Surrogate-model predictions

formula & theory & remark & work of separation [J/m²] \\
\hline
cubic TiN(100)/cubic NaI(100) interface & surrogate r²SCAN+rVV10 & this method failed a lab check: work of separation & 0.34 \\
Rh(001) deposited on W$_2$C(111) & surrogate r²SCAN+rVV10 & this method has passed no lab check, and failed one on pairs that react & 4.93 \\
Pm-3m TmAu(111) on P-3m1 La2O3(0001) & surrogate r²SCAN+rVV10 & this method failed a lab check: work of separation & 1.4 \\
Fd-3m LuRh2(100) on Pm-3n Nb3Sn(100) & surrogate r²SCAN+rVV10 & - & 4.89 \\
cubic LaRh$_2$(110)/tetragonal Pt$_3$Ge(112) interface & surrogate r²SCAN+rVV10 & - & 4.24 \\
cubic ZrRh$_3$(110)/cubic YRh$_2$(100) interface & surrogate r²SCAN+rVV10 & - & 3.95 \\
GaSe(0001) (P$\bar{6}$m2)/trigonal Nd$_2$O$_3$(0001) interface & surrogate r²SCAN+rVV10 & - & 0.38 \\
cubic AuZn(100)/orthorhombic PtGe(101) interface & surrogate r²SCAN+rVV10 & - & 2.54 \\
orthorhombic Nb$_3$B$_4$(001)/cubic Ni$_3$Si(110) interface & surrogate r²SCAN+rVV10 & - & 5.66 \\
I41/amd Mo2N(101) on Fddd RuGa2(001) & surrogate r²SCAN+rVV10 & this method failed a lab check: work of separation & 3.88 \\
P63/mmc Er(10-11) on R-3m KLaTe2(10-14) & surrogate r²SCAN+rVV10 & this method failed a lab check: work of separation & 1.09 \\
cubic Nb$_3$Al$_2$C(100)/cubic NiAl(110) interface & surrogate r²SCAN+rVV10 & - & 3.22 \\
cubic Nb$_3$Ge(110)/cubic Na(110) interface & surrogate r²SCAN+rVV10 & - & 1.4 \\
Pm-3m ScPd3(111) on Pna21 BeSiN2(100) & surrogate r²SCAN+rVV10 & this method failed a lab check: work of separation & 2.97 \\
rhombohedral Sb$_2$TeSe$_2$(0001)/hexagonal WS$_2$(0001) interface & surrogate r²SCAN+rVV10 & - & 0.28 \\
cubic CoGa(110)/hexagonal TiB$_2$(10$\bar{1}$1) interface & surrogate r²SCAN+rVV10 & - & 3.38 \\
cubic TmTl(110)/cubic ThRh$_3$(100) interface & surrogate r²SCAN+rVV10 & - & 3.86 \\
P6/mmm CoSn(20-21) on Pna21 BiInO3(010) & surrogate r²SCAN+rVV10 & this method failed a lab check: work of separation & 1.27 \\
Nb(110) on CoSi(110) (FeSi structure) & surrogate r²SCAN+rVV10 & this method has passed no lab check, and failed one on pairs that react & 3.91 \\
monoclinic ZrMo$_2$O$_8$(20$\bar{1}$)/cubic Mg$_2$Ge(111) interface & surrogate r²SCAN+rVV10 & - & 1.14 \\
Fm-3m Cu(111) on Pm-3m MgPd(100) & surrogate r²SCAN+rVV10 & - & 3.13 \\
tetragonal ZnP$_2$(001)/monoclinic ScNbO$_4$(110) interface & surrogate r²SCAN+rVV10 & - & 0.63 \\
Fdd2 Y3Ge5(010) on Pnma LaRhO3(110) & surrogate r²SCAN+rVV10 & this method failed a lab check: work of separation & 3.02 \\
Au(001) deposited on corundum-type Al$_2$O$_3$(01$\bar{1}$2) & surrogate r²SCAN+rVV10 & this method failed a lab check: a work of adhesion's change between two substrates & 0.87 \\